Rough figures, taken from calculations and perturbed at random

Calculations on interstitial vanadium diffusion in θ-aluminium oxide in C2/m, no. 12 (q = +3, unpaired electrons: 2) with approximate r²SCAN yield a migration energy (E_m) parallel to [0 1 0] of 1.13 eV. Calculations on a nitrogen atom at an interstitial site beside tantalum at a hafnium site in monoclinic HfO2 with approximate HSE06 (remark: Ta_Hf–N_i can rearrange into a lower defect; N_i can rearrange into a lower defect) yield a pair binding energy (Ta_Hf(+1) + N_i(+2) → Ta_Hf–N_i(+3)) of -0.5 eV. Calculations on W at a Zr site in monoclinic ZrO2 with approximate HSE06 yield a ε(+1/0) referenced to the valence band edge of 3.39 eV. Calculations on O substituting for N paired with interstitial H in β-Si3N4 with approximate HSE06 (remark: the host may rearrange around O_N–H_i(0)) yield a binding energy (positive if they attract) (Fermi level at mid-gap) of 1.86 eV.